A fitted model's guesses (not first-principles results):

At the ML-DFT-r2SCAN level, Hg3Ni6Th (#166) shows a bulk modulus of 125 GPa.
At the ML-HSE06 + SOC level, In0.125Ga0.875Sb/GaSb on InAs(001) (remark: this method failed a lab check) shows a valence band offset (In0.125Ga0.875Sb relative to GaSb) of 0.05 eV.
At the ML-r2SCAN+rVV10 level, amorphous tantalum zirconium hafnium oxide (Zr/(Ta+Zr+Hf) = 0.3, Hf/(Ta+Zr+Hf) = 0.23) (remark: a learned potential made the glass) shows an elastic modulus of 116 GPa.
At the ML-DFT-r2SCAN level, the (110) surface of CsTiCu4P4 (P4/mcc) shows a γ_surf of 0.46 J/m^2.
According to ML-r2SCAN+rVV10, a CuAu(101) coating on Mo2C(111) (remark: this method failed a lab check) has a W_sep of 2.90 J/m^2.
At the ML-DFT-r2SCAN level, the NbW/Al2O3 interface (remark: a learned potential made the glass; this method failed a lab check) shows a gate electrode EWF of 3.90 eV.
At the ML-DFT-r2SCAN level, a dilute solid solution of zirconium in β-W shows an enthalpy of solution from the pure element of 0.54 eV.
According to ML-r2SCAN+rVV10 with HSE06 band edges, monolayer MoSe2 on TiS2 (remark: this method failed a lab check) has a φBn of 1.73 eV.